Properties predicted by machine learning (not simulated directly):

InAlAs$_{2}$(001) contacted by ScCo by ML-r2SCAN -> interface energy per unit area -0.03 J m-2
VP on Ga2AsSb(110) by ML-r2SCAN -> interface energy per unit area 1.44 J m-2
BaGe6 on AlGaN2(000-1) by ML-r2SCAN -> interface energy per unit area 1.23 J m-2
InAs(100) contacted by GdSi$_{2}$ by ML-r2SCAN -> interface energy per unit area -0.48 J m-2
Ga$_{2}$AsP(001) contacted by Ni$_{3}$Ge by ML-r2SCAN -> interface energy per unit area 0.98 J m-2
6H-SiC(0001) contacted by NiAs$_{2}$ by ML-r2SCAN -> interface energy per unit area 1.67 J m-2
BP(001) contacted by NbCr$_{2}$ by ML-r2SCAN -> interface energy per unit area 1.12 J m-2
Si(100) contacted by NbPd$_{3}$, with Ti segregated at the interface by ML-r2SCAN -> interface energy per unit area -0.12 J m-2
ScH2 on AlSb(110) by ML-r2SCAN -> interface energy per unit area 0.71 J m-2
ZnTe(110) contacted by Rh$_{2}$Si by ML-r2SCAN -> interface energy per unit area 1.18 J m-2
AlN(0001) contacted by ZrCu$_{5}$ by ML-r2SCAN -> interface energy per unit area 1.68 J m-2
ScAg4 on Si(111), with segregated Au by ML-r2SCAN -> interface energy per unit area 0.35 J m-2
InAlAs$_{2}$(001) contacted by TaPd$_{3}$ by ML-r2SCAN -> interface energy per unit area 0.59 J m-2
β-Ga$_{2}$O$_{3}$(100) contacted by TiIr by ML-r2SCAN -> interface energy per unit area -2.10 J m-2
Si(111) contacted by AuSn by ML-r2SCAN -> interface energy per unit area 0.60 J m-2
InAlP$_{2}$(001) contacted by CoSi by ML-r2SCAN -> interface energy per unit area 1.73 J m-2